Machine-learning estimates, not calculations

When one Ca atom in place of a host Hf atom with C substituting for O as its nearest neighbour in polar orthorhombic HfO2 is calculated with ML-HSE06 (remark: shallow levels aren't counted), the thermodynamic 0/-1 level above the valence band is 3.49 eV.
When Mo at a site normally held by B and Sn on the B sublattice on neighbouring sites in cubic BN is calculated with ML-HSE06 (remark: shallow levels aren't counted), the transition level for 0/-1 relative to the VBM is 5.15 eV.
When Ta on the Ge site paired with an extra, interstitial Li atom in argutite (GeO2) is calculated with estimated HSE06 (remark: shallow levels aren't counted), the +2/0 level relative to the VBM is 3.73 eV.
When a nearest-neighbor pair of Y in place of one Ga atom and substitutional Na on the Ga sublattice in wurtzite GaN (P63mc) is calculated with ML-estimated HSE06 (remark: shallow levels aren't counted), the E(+1/0) − E_VBM is 0.09 eV.
We ran estimated HSE06 on the Te_Se-H_i complex in 2H-WSe2 (P63/mmc) (remark: shallow levels aren't counted) and found that its ε(+1/0) referenced to the valence band edge is 1.36 eV.
When S occupying one O site and a single Cr interstitial on neighbouring sites in monoclinic ZrO2 (P21/c) is calculated with ML-estimated HSE06 (remark: shallow levels aren't counted), the (0/-1) level measured from the valence band maximum is 4.76 eV.
When the Ge_Zn-Na_Zn pair in cubic ZnS is calculated with ML-predicted HSE06 (remark: shallow levels aren't counted), the +1/-1 thermodynamic level (from VBM) is 2.15 eV.
When B on C's site next to Sn on Si's site in 4H-SiC is calculated with ML-HSE06 (remark: shallow levels aren't counted), the energy of the 0/-1 transition above the valence band top is 0.93 eV.
We ran ML-estimated HSE06 on one Ga atom in place of a host O atom and the In monovacancy on neighbouring sites in cubic In2O3 (remark: shallow levels aren't counted) and found that its location of ε(+2/+1) above the valence band edge is 2 eV.
We ran ML-predicted HSE06 on a complex of a single Be atom replacing Hf and Ga substituting for O at nearest-neighbour separation in HfSiO4 (I41/amd) (remark: shallow levels aren't counted) and found that its location of ε(+3/+1) above the valence band edge is 2.02 eV.
When As on O's site next to Br on O's site in wurtzite ZnO is calculated with ML-HSE06 (remark: shallow levels aren't counted), the (+2/+1) level measured from the valence band maximum is 0.62 eV.
When the first-neighbour pair formed by the Co_i defect and Ta at a site normally held by Be in wurtzite BeO (P63mc) is calculated with estimated HSE06 (remark: shallow levels aren't counted), the E(-1/-2) − E_VBM is 8.25 eV.
We ran ML-predicted HSE06 on the Al-on-Y substitution immediately neighbouring the Ti-on-Y substitution in bixbyite Y2O3 (remark: shallow levels aren't counted) and found that its +2/+1 level, VBM-referenced is 0.69 eV.
When Si on Ge's site next to interstitial Be in diamond-cubic Ge (Fd-3m) is calculated with ML-estimated HSE06 (remark: shallow levels aren't counted), the (+2/0) level measured from the valence band maximum is 0.24 eV.
We ran ML-HSE06 on O occupying one C site in the first coordination shell of the Fe interstitial in C (Fd-3m) (remark: shallow levels aren't counted) and found that its transition level above valence band (+1/0) is 2.26 eV.
When interstitial Cr in the first coordination shell of Ba at a site normally held by Si in α-quartz SiO2 (P3221) is calculated with ML-HSE06 (remark: shallow levels aren't counted), the energy of the +1/0 transition above the valence band top is 2.8 eV.
When Hf on Si's site next to Te on N's site in β-Si3N4 is calculated with ML-HSE06 (remark: shallow levels aren't counted), the transition level above valence band (-2/-3) is 5.58 eV.
When substitutional K on the La site as a nearest neighbour of the N_O substitutional defect in rhombohedral LaAlO3 is calculated with ML-estimated HSE06 (remark: shallow levels aren't counted), the +2/+1 charge-state transition energy above the VBM is 0.9 eV.
We ran ML-predicted HSE06 on the nearest-neighbour configuration of Sn occupying one Ca site and Na at a site normally held by Ca in CaF2 (Fm-3m) (remark: shallow levels aren't counted) and found that its -2/-3 level relative to the VBM is 8.76 eV.
When a nearest-neighbor pair of a C interstitial and a Si_Sn substitution in cassiterite (SnO2) is calculated with estimated HSE06 (remark: shallow levels aren't counted), the location of ε(+4/+2) above the valence band edge is 1.64 eV.
We ran ML-estimated HSE06 on Nb substituting for In in the first coordination shell of P at a site normally held by In in zinc-blende InP (remark: shallow levels aren't counted) and found that its position of the +1/0 level above the VBM is 1.07 eV.
We ran surrogate HSE06 on Mg substituting for Si beside an In_Si substitution in SiGe, ordered as zinc blende (the real alloy is random) (remark: shallow levels aren't counted) and found that its transition level for -2/-3 relative to the VBM is 0.76 eV.
When one Cl atom in place of a host O atom as a nearest neighbour of Mo at a site normally held by Ga in β-Ga2O3 is calculated with ML-HSE06 (remark: shallow levels aren't counted), the (+4/+3) level measured from the valence band maximum is 1.02 eV.
When a nearest-neighbor pair of a Mn_i interstitial and substitutional Mg on the Zn sublattice in ZnTe (F-43m) is calculated with surrogate HSE06 (remark: shallow levels aren't counted), the transition level for +1/0 relative to the VBM is 1.55 eV.
We ran estimated HSE06 on the 1NN complex of the O monovacancy with the In-on-Ti substitution in rutile TiO2 (remark: shallow levels aren't counted) and found that its transition level for +1/0 relative to the VBM is 3.02 eV.
We ran estimated HSE06 on Si substituting for Ga with P occupying one O site as its nearest neighbour in InGaZnO4 (P2/m) (an ordered alloy) (remark: shallow levels aren't counted) and found that its transition level for +2/+1 relative to the VBM is 1.61 eV.
We ran ML-HSE06 on an extra H atom between lattice sites directly beside one P atom in place of a host As atom in zinc-blende BAs (remark: shallow levels aren't counted) and found that its ε(+1/0) referenced to the valence band edge is 0.61 eV.
When the Re_Hf-V_Hf pair in Hf0.5Zr0.5O2 in hafnia's polar orthorhombic form, with Hf and Zr in alternate (001) planes is calculated with ML-HSE06 (remark: shallow levels aren't counted), the position of the -2/-3 level above the VBM is 3.49 eV.
We ran surrogate HSE06 on Ga on Al's site next to S on O's site in alpha-Al2O3 (remark: shallow levels aren't counted) and found that its thermodynamic 0/-2 level above the valence band is 7.25 eV.
When C on Sc's site next to Se on O's site in cubic Sc2O3 (Ia-3) is calculated with estimated HSE06 (remark: shallow levels aren't counted), the location of ε(-1/-3) above the valence band edge is 4.74 eV.
We ran estimated HSE06 on a complex of S substituting for Te and a Ni atom at an interstitial site in zinc-blende CdTe (F-43m) (remark: shallow levels aren't counted) and found that its +1/0 charge-state transition energy above the VBM is 0.48 eV.
When one Sb atom in place of a host La atom immediately neighbouring Hf on the La sublattice in hexagonal La2O3 is calculated with estimated HSE06 (remark: shallow levels aren't counted), the (-1/-3) level measured from the valence band maximum is 4.93 eV.